Properties predicted by machine learning (not first-principles results)

[ML-r²SCAN+rVV10] a-HfTaNbOx (Hf:Ta:Nb = 62:19:19) (remark: a learned potential made the glass): tensile modulus = 123 GPa
[ML-r²SCAN] Co–Ni–B metallic glass (60 at.% Co, 32 at.% Ni and 8 at.% B) (remark: a learned potential made the glass; the modulus is about 15% above a fully relaxed glass's): tensile modulus = 145 GPa
[ML-r²SCAN+rVV10] a-LaHfZrOx (La:Hf:Zr = 66:28:6) (remark: a learned potential made the glass): tensile modulus = 94 GPa
[ML-r²SCAN+rVV10] a-Hf-Si-Zr-O-N (cation ratio Hf:Si:Zr = 87:7:6, N/(N+O) = 0.27) (remark: a learned potential made the glass): tensile modulus = 157 GPa
[ML-r²SCAN+rVV10] a-TiTaZrOx (Ti:Ta:Zr = 61:27:12) (remark: a learned potential made the glass): tensile modulus = 114 GPa
[ML-r²SCAN+rVV10] a-Mo–Si–H (73 at.% Mo, 17 at.% Si and 10 at.% H, density 2.715 g/cm³) (remark: a learned potential made the glass): tensile modulus = 252 GPa
[ML-r²SCAN+rVV10] amorphous hafnium zirconium titanium oxide (Hf0.66Zr0.17Ti0.17O2) (remark: a learned potential made the glass): tensile modulus = 145 GPa
[ML-r²SCAN+rVV10] a-Ge–Si–Sb–Te (24 at.% Ge, 2 at.% Si, 19 at.% Sb and 55 at.% Te) (remark: a learned potential made the glass): tensile modulus = 23 GPa
[ML-r²SCAN+rVV10] a-TaLaHfOx (Ta:La:Hf = 43:39:18) (remark: a learned potential made the glass): tensile modulus = 94 GPa
[ML-r²SCAN+rVV10] amorphous titanium silicon hafnium oxide (Ti0.47Si0.45Hf0.08O2) (remark: a learned potential made the glass): tensile modulus = 82 GPa
[ML-r²SCAN+rVV10] a-Si-Mg-O-N (cation ratio Si:Mg = 95:5, N/(N+O) = 0.25) (remark: a learned potential made the glass): tensile modulus = 108 GPa
[ML-r²SCAN+rVV10] GaSi metallic glass (atomic ratio Ga:Si = 80:20) (remark: a learned potential made the glass): tensile modulus = 78 GPa
[ML-r²SCAN] a-Cu–Ir–Co–Ge (35 at.% Cu, 19 at.% Ir, 4 at.% Co and 42 at.% Ge) (remark: a learned potential made the glass; the modulus is about 15% above a fully relaxed glass's): tensile modulus = 87 GPa
[ML-r²SCAN+rVV10] a-Ga–As–Te (23 at.% Ga, 35 at.% As and 42 at.% Te) (remark: a learned potential made the glass): tensile modulus = 28 GPa
[ML-r²SCAN+rVV10] amorphous Si95Te5 oxide (remark: a learned potential made the glass): tensile modulus = 65 GPa
[ML-r²SCAN+rVV10] a-NbLaOx (Nb:La = 69:31) (remark: a learned potential made the glass): tensile modulus = 72 GPa
[ML-r²SCAN+rVV10] a-PZrCaGeOx (P:Zr:Ca:Ge = 63:14:12:11) (remark: a learned potential made the glass): tensile modulus = 58 GPa
[ML-r²SCAN+rVV10] amorphous titanium zinc tungsten oxide (Zn/(Ti+Zn+W) = 0.15, W/(Ti+Zn+W) = 0.02) (remark: a learned potential made the glass): tensile modulus = 117 GPa
[ML-r²SCAN+rVV10] amorphous Ge27Si21Te36S16 (remark: a learned potential made the glass): tensile modulus = 26 GPa
[ML-r²SCAN+rVV10] amorphous Ga10Se90 (remark: a learned potential made the glass): tensile modulus = 15 GPa
[ML-r²SCAN+rVV10] a-In–Te–Se (41 at.% In, 40 at.% Te and 19 at.% Se) (remark: a learned potential made the glass): tensile modulus = 29 GPa
[ML-r²SCAN+rVV10] amorphous Si42Sn39Hf15In4 oxide (remark: a learned potential made the glass): tensile modulus = 91 GPa
[ML-r²SCAN+rVV10] a-In–Te–Se (5 at.% In, 31 at.% Te and 64 at.% Se) (remark: a learned potential made the glass): tensile modulus = 17 GPa
[ML-r²SCAN+rVV10] a-AlInNbHfOx (Al:In:Nb:Hf = 43:26:20:11) (remark: a learned potential made the glass): tensile modulus = 124 GPa
[ML-r²SCAN+rVV10] amorphous Ga77N23 at 2.270 g/cm³ (remark: a learned potential made the glass): tensile modulus = 107 GPa
[ML-r²SCAN+rVV10] a-TiHfTaNbOx (Ti:Hf:Ta:Nb = 43:30:17:10) (remark: a learned potential made the glass): tensile modulus = 117 GPa
[ML-r²SCAN+rVV10] a-SiBiOx (Si:Bi = 58:42) (remark: a learned potential made the glass): tensile modulus = 56 GPa
[ML-r²SCAN+rVV10] a-Zn–Se (8 at.% Zn and 92 at.% Se) (remark: a learned potential made the glass): tensile modulus = 14 GPa
[ML-r²SCAN+rVV10] a-InZnGeSnOx (In:Zn:Ge:Sn = 42:40:12:6) (remark: a learned potential made the glass): tensile modulus = 100 GPa
[ML-r²SCAN+rVV10] a-Nb–Ga–As–Se (13 at.% Nb, 3 at.% Ga, 6 at.% As and 78 at.% Se) (remark: a learned potential made the glass): tensile modulus = 18 GPa
[ML-r²SCAN] amorphous Fe39Co51Zr10 (remark: a learned potential made the glass; the modulus is about 15% above a fully relaxed glass's): tensile modulus = 145 GPa
[ML-r²SCAN+rVV10] a-TiHfAlOx (Ti:Hf:Al = 35:34:31) (remark: a learned potential made the glass): tensile modulus = 143 GPa